Calculated results with some random noise added

According to approximate HSE06, interstitial tungsten diffusion in HfSiO4 (I41/amd) (zircon-type, charge +6) has a rate-limiting migration barrier (along [0 0 1]) of 1.8 eV.